Estimated by a model fitted to DFT

TmIn3(111) [Pm-3m] with a NiGe(011) [Pnma] overlayer
functional: surrogate r²SCAN+rVV10
work of separation: 1.98 J/m^2

V2C(110) [Pbcn] with a ScAl3(111) [Pm-3m] overlayer
functional: surrogate r²SCAN+rVV10
work of separation: 3.49 J/m^2

LuPO4(110) [I4_1/amd] with a MgF2(100) [P4_2/mnm] overlayer
functional: surrogate r²SCAN+rVV10
work of separation: 1.64 J/m^2

Ta(110) coating on CrB-structured VB(101)
functional: surrogate r²SCAN+rVV10
remark: this method has passed no lab check, and failed one on pairs that react
work of separation: 5.08 J/m^2

SrAgP(10-10) [P6_3/mmc] with a VB2(10-12) [P6/mmm] overlayer
functional: surrogate r²SCAN+rVV10
remark: this method failed a lab check: work of separation
work of separation: 1.71 J/m^2

Mg(0001) coating on wolframite-structured InTaO4(010)
functional: surrogate r²SCAN+rVV10
remark: this method failed a lab check: a work of adhesion's change between two substrates
work of separation: 1.83 J/m^2

Sr(001) on Nb2C(0001) (anti-CdI2 structure)
functional: surrogate r²SCAN+rVV10
remark: this method has passed no lab check, and failed one on pairs that react
work of separation: 1.83 J/m^2

PtCoO2(0001) [R-3m] with a LiTl(111) [Pm-3m] overlayer
functional: surrogate r²SCAN+rVV10
work of separation: 3.84 J/m^2